Q: What does ML-r²SCAN+rVV10 give for Nb–Si–Sr–O–N glass (14.1 at.% Nb, 12.2 at.% Si, 10.8 at.% Sr, 47.8 at.% O and 15.1 at.% N) (remark: a learned potential made the glass)?
A: The elastic modulus is 80 GPa.

Q: What does ML-r2SCAN give for glassy CaZrCo (atomic ratio Ca:Zr:Co = 58:32:10) (remark: a learned potential made the glass; the modulus is about 15% above a fully relaxed glass's)?
A: The elastic modulus is 24.7 GPa.

Q: What does ML-r²SCAN+rVV10 give for Zr–La–O–N glass (30.3 at.% Zr, 6.2 at.% La, 50.8 at.% O and 12.7 at.% N) (remark: a learned potential made the glass)?
A: The elastic modulus is 128 GPa.

Q: What does ML-r²SCAN+rVV10 give for amorphous C46B25Si15N14 at 2.168 g/cm³ (remark: a learned potential made the glass)?
A: The elastic modulus is 189 GPa.

Task: estimate the ML-r²SCAN+rVV10 result for amorphous Ta77B23 oxide (remark: a learned potential made the glass).
Answer: elastic modulus 83 GPa

Task: estimate the ML-r²SCAN+rVV10 result for Al–Sr–Zn–O glass (32.3 at.% Al, 5.9 at.% Sr, 3.8 at.% Zn and 58.1 at.% O) (remark: a learned potential made the glass).
Answer: elastic modulus 117 GPa

Task: estimate the ML-r2SCAN result for glassy MoMgHf (atomic ratio Mo:Mg:Hf = 61:24:15) (remark: a learned potential made the glass; the modulus is about 15% above a fully relaxed glass's).
Answer: elastic modulus 106 GPa

Q: What does ML-r2SCAN give for amorphous Ca66Ti19W15 (remark: a learned potential made the glass; the modulus is about 15% above a fully relaxed glass's)?
A: The elastic modulus is 23.4 GPa.

Q: What does ML-r²SCAN+rVV10 give for GeSiTe glass (atomic ratio Ge:Si:Te = 24:35:41) (remark: a learned potential made the glass)?
A: The elastic modulus is 38.0 GPa.

Q: What does ML-r²SCAN+rVV10 give for Si–B–O–N glass (29.5 at.% Si, 9.3 at.% B, 37.3 at.% O and 23.8 at.% N) (remark: a learned potential made the glass)?
A: The elastic modulus is 113 GPa.

Q: What does ML-r²SCAN+rVV10 give for HfC glass (atomic ratio Hf:C = 45:55, 2.778 g/cm3) (remark: a learned potential made the glass)?
A: The elastic modulus is 277 GPa.

Task: estimate the ML-r²SCAN+rVV10 result for amorphous Zr42Al39Hf19 oxynitride with 8% N (remark: a learned potential made the glass).
Answer: elastic modulus 149 GPa